Machine-learning estimates for materials that may not exist.

crystal	space group	system	functional	remark	result
Co21Sc6Si6Ge10	Fm-3m	-	ML-DFT (r2SCAN)	-	ħω_p 1.9 eV
NdBO3	P-1	-	ML-DFT (r2SCAN)	-	mean κ_lat at 300 K with no phonon–isotope scattering (r2SCAN phonon BTE) 2.8 W/(m K)
CuTl4Be2BSe10	C2/m	-	ML-r2SCAN+rVV10	-	estimated bandgap 0.1 eV
NiTi on amorphous HfO2	-	-	ML-DFT (r2SCAN)	a learned potential made the glass	unrelaxed W_sep 3.4 J/m2
Nb2CS2/WSe2 monolayer junction	-	-	ML-r2SCAN+rVV10	-	unrelaxed work of adhesion 0.4 J/m2
glassy Al24.4Lu15.6O60	-	-	ML-r2SCAN with HSE06's shift	a learned potential made the glass; this method failed a lab check	estimated optical band gap Eg from the Tauc plot 5.5 eV
amorphous In71Ga15Zn9Au5 oxide	-	-	ML-r2SCAN+rVV10	a learned potential made the glass	E_form -1.8 eV atom⁻¹
SnRhLi3	Cmcm	neutral Li vacancy, Li-rich	ML-DFT (r2SCAN)	-	energy of formation 1.0 eV
glassy GaAlTeS (atomic ratio Ga:Al:Te:S = 5:3:75:17)	-	-	ML-r2SCAN+D3	a learned potential made the glass	E_form 0.0 eV atom⁻¹
InxGa1−xAs (x = 0.6875)/In0.4375Al0.4375Ga0.125As, pseudomorphic on In0.625Al0.375As(001)	-	-	ML-HSE06+SOC	this method failed a lab check	hole barrier from In0.6875Ga0.3125As into In0.4375Al0.4375Ga0.125As 0.2 eV
AuRuNi2Fe2	Pnnm	-	ML-DFT (r2SCAN)	-	ħω_p 4.1 eV
Au4RbSb4	P42/nmc	(001) surface plane	ML-RPBE	-	E_ads(H) from RPBE 0.4 eV